README: all listed values are machine-learned estimates of what the stated method would give and should not be cited as calculations or measurements. Some random noise has been added.

Method: estimated HSE06 hybrid DFT; property: interstitial trapping energy; structure: interstitial hafnium trapped by the dopant-decorated vacancy Al3V in diamond-cubic Ge (Fd-3m) (remark: all defects neutral); value: 2.2 eV.
This section concerns the Au-Co pair (Au_{Si}–Co_{Si}) in diamond cubic Si (#227), whose binding energy of the complex for neutral defects (> 0 is attractive) in estimated HSE06 hybrid DFT is about 0.28 eV.
Estimated HSE06 hybrid DFT puts the binding energy (positive if they attract) (between neutral defects) for the Te–Mn complex (Te_Si–Mnᵢ) in diamond cubic silicon at about 0.67 eV.
Entry for Ni_Ge-N_Ge in zinc-blende SiGe (an ordered alloy): estimated HSE06 hybrid DFT binding energy E_b (positive if bound) for neutral defects = 1.04 eV.
Estimated complex binding energy for neutral pair from neutral constituents (positive = bound) for Sb on Si's site next to Te on Si's site in diamond cubic Si (Fd-3m) (estimated HSE06 hybrid DFT): 0.50 eV.
Applied to Cd on Ge's site next to interstitial H in diamond-cubic Ge (Fd-3m), estimated HSE06 hybrid DFT gives the binding energy (positive if they attract) (between neutral defects) as 1.4 eV.
For a system consisting of the Sc_i-Ru_i complex in zinc-blende SiGe (F-43m, cubic, ordered alloy structure), the estimated HSE06 hybrid DFT E_bind (neutral pair from neutral constituents, > 0 is attractive) is about 1.5 eV.
For the binding energy of the complex for neutral defects (isolated defects minus complex) for a pair made of substitutional Hf and substitutional Se (Hf$_{\mathrm{Si}}$–Se$_{\mathrm{Si}}$) in silicon-I, the estimated HSE06 hybrid DFT value is 1.3 eV.
Method: estimated HSE06 hybrid DFT; property: incremental interstitial binding energy; structure: interstitial nickel added to a cluster of one Sb substituted next to a vacancy in Ge (remark: all defects neutral); value: about 2.4 eV.
Q: What is the estimated HSE06 hybrid DFT capture energy (drop in energy on adding one neutral interstitial to the neutral cluster) for one palladium atom in an interstitial position added to a complex of one vacancy and three In on adjoining lattice sites in diamond cubic elemental silicon? A: 1.85 eV.
With exchange and correlation described by estimated HSE06 hybrid DFT, the stepwise interstitial binding energy for an extra sulfur atom between lattice sites added to a single SV defect in diamond cubic Si (Fd-3m) (remark: all defects neutral) is about 5.2 eV.
Checked the estimated HSE06 hybrid DFT overall cluster binding energy (all species neutral, positive when more stable than the fully separated parts) for a monovacancy with one P and three Bi substituted in its first shell in α-germanium and got about 6.2 eV.
Note on palladium on the silicon site adjacent to scandium on the germanium site in zinc-blende Si$_{0.5}$Ge$_{0.5}$ (modeled as an ordered alloy): association energy (neutral defects, isolated defects minus complex) with estimated HSE06 hybrid DFT is 2.31 eV.
If you need the interstitial trapping energy (energy before capture minus energy after, neutral charge states throughout) for the tantalum interstitial attached to a vacancy decorated with two Ga on adjacent substitutional sites in Si, estimated HSE06 hybrid DFT gives about 2.50 eV.
What does estimated HSE06 hybrid DFT give for the sequential binding energy (energy with which the preformed neutral cluster holds one further neutral interstitial) of a vacancy whose nearest neighbours include two N in Ge (germanium) after capturing a single zinc interstitial? about 3.9 eV.
In estimated HSE06 hybrid DFT, the neutral-interstitial binding energy associated with an interstitial silver atom attached to a monovacancy with two Be substituted in its first shell in diamond-cubic Ge (Fd-3m) is about 3.57 eV.
